Estimates for ideal, clean interfaces

formula; theory; remark; result
CaTiO3(100) on top of Nb2O5(001); surrogate r²SCAN+rVV10; -; ideal work of separation (W_sep) 0.76 J m-2
I-42d SiO2(101) on P42/mnm ZnF2(101); surrogate r²SCAN+rVV10; -; ideal work of separation (W_sep) 2.43 J m-2
AgInSe2(110) on top of OsSb2(010); surrogate r²SCAN+rVV10; -; ideal work of separation (W_sep) 1.05 J m-2
MoSi2(101) on top of ε-GaSe(0001); surrogate r²SCAN+rVV10; this method failed a lab check: work of separation; ideal work of separation (W_sep) 0.33 J m-2
TbMg(111) on top of SrIn2P2(0001); surrogate r²SCAN+rVV10; this method failed a lab check: work of separation; ideal work of separation (W_sep) 2.18 J m-2
ZrIr3(100) on top of AlAs(110); surrogate r²SCAN+rVV10; this method failed a lab check: work of separation; ideal work of separation (W_sep) 3.56 J m-2
Ba(110) on HfGeO4(112); surrogate r²SCAN+rVV10; this method failed a lab check: a work of adhesion's change between two substrates; separation work 2.39 J m-2
ZnPtF6(01-12) on top of hexagonal GaN(10-10); surrogate r²SCAN+rVV10; -; ideal work of separation (W_sep) 1.12 J m-2
Cd(0001) on top of BaF2(111); surrogate r²SCAN+rVV10; this method failed a lab check: work of separation; ideal work of separation (W_sep) 0.35 J m-2
Ba2Bi2O5(100) on top of CaUO4(01-12); surrogate r²SCAN+rVV10; -; ideal work of separation (W_sep) 0.72 J m-2
CaMg2Sb2(0001) on top of MgPdF6(01-12); surrogate r²SCAN+rVV10; -; ideal work of separation (W_sep) 2.82 J m-2
Cu2SnTe3(101) on top of LiTl(111); surrogate r²SCAN+rVV10; -; ideal work of separation (W_sep) 1.01 J m-2
PrPt2(100) on top of LiF(100); surrogate r²SCAN+rVV10; this method failed a lab check: work of separation; ideal work of separation (W_sep) 0.62 J m-2
Dy(10-10) on top of SrMg(100); surrogate r²SCAN+rVV10; -; ideal work of separation (W_sep) 1.6 J m-2
CoSi(100) on top of HfH2(112); surrogate r²SCAN+rVV10; -; ideal work of separation (W_sep) 2.77 J m-2
BaMoO3(111) on top of YbHg(110); surrogate r²SCAN+rVV10; -; ideal work of separation (W_sep) 2.34 J m-2
I4/mmm TiAl3(112) on P63/mmc Ti2GaN(0001); surrogate r²SCAN+rVV10; -; ideal work of separation (W_sep) 4.1 J m-2
Co2AlSi2(0001) on top of NaYS2(0001); surrogate r²SCAN+rVV10; this method failed a lab check: work of separation; ideal work of separation (W_sep) 0.55 J m-2
cubic ZnS(100) on top of ZnO(10-10); surrogate r²SCAN+rVV10; -; ideal work of separation (W_sep) 1.21 J m-2
Ti2InN(0001) on top of ZnTe(110); surrogate r²SCAN+rVV10; this method failed a lab check: work of separation; ideal work of separation (W_sep) 2.32 J m-2
TiB(210) on top of Pd3S(001); surrogate r²SCAN+rVV10; -; ideal work of separation (W_sep) 3.54 J m-2
MoGe2(100) on top of YZn(100); surrogate r²SCAN+rVV10; -; ideal work of separation (W_sep) 3.38 J m-2
SrPd5(0001) on top of ZrS(001); surrogate r²SCAN+rVV10; -; ideal work of separation (W_sep) 2.01 J m-2
P-62m TaN(11-20) on I41/amd Mg2NF(001); surrogate r²SCAN+rVV10; this method failed a lab check: work of separation; ideal work of separation (W_sep) 2.06 J m-2
V3Ge(100) on top of NbSb2(10-1); surrogate r²SCAN+rVV10; -; ideal work of separation (W_sep) 2.33 J m-2
cubic TaN(100) on top of BaF2(110); surrogate r²SCAN+rVV10; this method failed a lab check: work of separation; ideal work of separation (W_sep) 0.8 J m-2
Nb(110) on rock salt-structured TaN(001); surrogate r²SCAN+rVV10; this method has passed no lab check, and failed one on pairs that react; separation work 3.28 J m-2
P63/mmc Hf(0001) on Ibam SiS2(100); surrogate r²SCAN+rVV10; this method failed a lab check: work of separation; ideal work of separation (W_sep) 2.38 J m-2
RbLuSe2(10-14) on top of GaF3(0001); surrogate r²SCAN+rVV10; -; ideal work of separation (W_sep) 0.74 J m-2
P21212 Pd7Se4(010) on I-42d CuInSe2(101); surrogate r²SCAN+rVV10; this method failed a lab check: work of separation; ideal work of separation (W_sep) 1.19 J m-2
Ta2N(0001) on top of Mg(10-10); surrogate r²SCAN+rVV10; -; ideal work of separation (W_sep) 3.15 J m-2
Ta(110) on top of ZrH2(112); surrogate r²SCAN+rVV10; -; ideal work of separation (W_sep) 2.92 J m-2